| Formula | Symmetry | Theory | Inverse volume compressibility [GPa] |
|---|---|---|---|
| Au8In2Al | C2/m | ML-r²SCAN | 115 |
| ZrNH | P-62m, hexagonal | ML-r²SCAN | 195 |
| CaHf4Ti9Ga5Pt | P-1, triclinic | ML-r²SCAN | 108 |
| GdCrRu4 | I41/amd, tetragonal | ML-r²SCAN+U | 178 |
| Sc2Ta4BiSbO16 | I4mm | ML-r²SCAN | 149 |
| Y4Mg5Ni2 | P2/m, monoclinic | ML-r²SCAN | 47 |
| LaZnSn2 | P21/m, monoclinic | ML-r²SCAN | 59 |
| CaY7Sc2 | Immm, orthorhombic | ML-r²SCAN | 37 |
| Pb5O8 | C2/m, monoclinic | ML-r²SCAN | 69 |
| TiGa2Sn | P4/mmm, tetragonal | ML-r²SCAN | 92 |
| Pd2W3Au | Pmmm, orthorhombic | ML-r²SCAN | 256 |
| Ti9Sn4Pt3C8 | P63/mmc | ML-r²SCAN | 177 |